Neural-network predictions:

orthorhombic KMg2AlSe4 [Pmn21, No. 31] | ML-DFT (r2SCAN) | static dielectric constant: 7.3
Na2LiCr3S6 [Pmmm] | ML-DFT (r2SCAN) (remark: without LO-TO splitting) | highest zone-center phonon: 373 cm-1
NiAs contact on 6H-SiC(0001) | ML-r2SCAN with HSE06 band edges (remark: this method failed a lab check) | electron barrier: 0.92 eV
(20-1)-oriented monoclinic RbNpMoO6 surface [C2/m, No. 12] | ML-RPBE | adsorption energy of H by RPBE: -0.29 eV
La4Ir3Cu [Pmm2], (001) surface | ML-DFT (r2SCAN) | surface energy: 0.71 J/m2
Im-3m Nb(110) on R-3m NaInS2(10-14) | ML-r2SCAN+rVV10 with HSE06 band edges (remark: this method failed a lab check) | electron barrier: 0.13 eV
triclinic AgP15 [P-1, No. 2], C_P center | ML-DD-RSH-CAM (remark: further charges may be stable) | transition level above valence band (0/-1): 0.60 eV
Al0.63Si0.31Ta0.06O1.715 glass | ML-hybrid DFT (HSE06) (remark: a learned potential made the glass) | estimated gap with tail states: 5.40 eV
Zr6Ga4Ni5Mo6 [Cmmm] | ML-DFT (r2SCAN) | plasma frequency: 2.35 eV
triclinic La3Mn3P2PdO14 [P1, No. 1] | ML-r2SCAN+U (remark: without LO-TO splitting) | highest zone-center phonon: 994 cm-1
hexagonal CsZr4N5 [P63/mmc, No. 194] | ML-r2SCAN+rVV10 | bulk modulus: 170 GPa
tetragonal ordered LaIr2Sn1.5Ge0.5 [P-4m2, No. 115] | ML-DFT (r2SCAN) | plasma frequency: 3.50 eV
tetragonal Hf4Rh3Cu [I4/mmm, No. 139] | ML-DFT (r2SCAN) | shear modulus: 40.9 GPa
junction between Al0.875Ga0.125As0.625Sb0.375 and In0.875Ga0.125As0.5P0.5 on InP(001) | ML-HSE06 + spin-orbit coupling (remark: this method failed a lab check) | hole barrier from the first layer into the second: 0.15 eV
PtS2 monolayer/Ti3C2Cl2 interface | ML-r2SCAN+rVV10 | unrelaxed work of separation: 0.23 J/m²
triclinic Si2O(SO3)(SO4) [P-1, No. 2] | ML-HSE06+D3 | estimated band gap: 6.15 eV
monoclinic Bi4V2O11 [Cm, No. 8] | ML-DFT (r2SCAN) | electronic permittivity by r2SCAN: 5.29
CdBe4I10 [Amm2] | ML-DFT (r2SCAN) | shear modulus: 4.15 GPa
monoclinic MgBeAl2Ga2Te8 [P2/m, No. 10] | ML-DFT (r2SCAN) (remark: without LO-TO splitting) | highest zone-center phonon: 452 cm-1
(010)-oriented monoclinic MnB2O4 surface [C2/c, No. 15], from the bulk band edges | ML-hybrid DFT (HSE06) | ionization potential: 6.68 eV
(111)-oriented orthorhombic Zr3Ge surface [Cmcm, No. 63] | ML-DFT (r2SCAN) | work function: 3.76 eV
Cs2HgO2(101)/hexagonal MoTe2(0001) stack, fit 2 | ML-r2SCAN+rVV10 with HSE06 band edges | valence offset (film less substrate): 0.22 eV
rhombohedral Mg8CuAu2 [R3m, No. 160] | ML-DFT (r2SCAN) | shear modulus: 28.7 GPa
junction between PbTiO3 and AgSb0.75Nb0.25O3 on Ba0.5Pb0.5HfO3(001) | an ML model of a dielectric-dependent hybrid + spin-orbit coupling (remark: this method failed a lab check) | electron barrier from the first layer into the second: -1.02 eV
orthorhombic SrGa2O4 [Pna21, No. 33], Ra_Sr center | ML-hybrid DFT (HSE06) (remark: further charges may be stable) | transition level above valence band (+1/0): 0.89 eV
cubic LaAg7 [Fm-3m, No. 225] | ML-DFT (r2SCAN) | plasma frequency: 4.50 eV
monoclinic KCo(HCO2)3 [C2/c, No. 15], migration of the K vacancy, ion charge: 2, path: the easiest | ML-r2SCAN on a learned potential's paths | migration barrier: 0.74 eV
HfS2(0001)/Ca2Pt3O8(0001) stack | ML-r2SCAN+rVV10 with HSE06 band edges | valence offset (film less substrate): -0.47 eV
tetragonal Li2UNpN4 [I-4m2, No. 119] | ML-DFT (r2SCAN) | estimated band gap: 0.52 eV
PrB6(111) on NdAlO3(0001), fit 4 | ML-r2SCAN+rVV10 with HSE06 band edges (remark: this method failed a lab check; 4f levels left out) | electron barrier: 1.08 eV
amorphous Si54Ti46 oxynitride with 40% N | ML-r2SCAN with HSE06's shift (remark: a learned potential made the glass; this method failed a lab check) | estimated Tauc gap: 3.40 eV
Ba2TbInS5 [Cmc21] | ML-r2SCAN+rVV10 | electron effective mass: 0.39 m_e